HfGeFe2 (P4/mmm) | ML-r²SCAN | plasma frequency 2.5 eV
HfZrRh (P4/nmm) | ML-r²SCAN | plasma frequency 4.1 eV
YGeTe (P-3m1) | ML-r²SCAN | plasma frequency 2.2 eV
Rh3Al2 (P42/mnm) | ML-r²SCAN | plasma frequency 3.8 eV
La2CaPt9 (R-3m) | ML-r²SCAN | plasma frequency 3.1 eV
TaW7C8 (P-6m2) | ML-r²SCAN | plasma frequency 3.5 eV
V4AuAlC2 (P-6m2) | ML-r²SCAN | plasma frequency 3.2 eV
Ra2AgGaN (P21/m) | ML-r²SCAN | plasma frequency 2.5 eV